ML estimates for possibly hypothetical materials

Eu5RhPb3 (I4/mcm) by ML-r2SCAN -> shear elastic modulus 19 GPa
barium manganite (P63cm, No. 185) by ML-r2SCAN+U and HSE06 -> high-frequency dielectric constant 4.5
Rb8Ca3MgSi3Sn (Cmcm) by ML-r2SCAN -> formation energy -0.2 eV atom⁻¹
CsBr(100) (Pm-3m)/MgF2(100) (P42/mnm) interface by ML-r2SCAN+rVV10 with HSE06 band edges -> valence band offset of the film with respect to the substrate 4.0 eV
amorphous Pt55Si45 oxynitride with 34% N by an ML model of a learned potential -> specific mass 4.6 g/cm3
cobalt rhodium antimonide (CoRh3Sb4) (Pm, No. 6) by ML-r2SCAN -> formation energy -0.4 eV atom⁻¹
LaGdCuTiO6 (Pc, No. 7) by ML-r2SCAN+U -> formation energy -3.1 eV atom⁻¹
Ta-Rh compound TaRh2 (P31m, No. 157) by ML-r2SCAN, from the Fermi surface -> average plasma frequency ωp 2.8 eV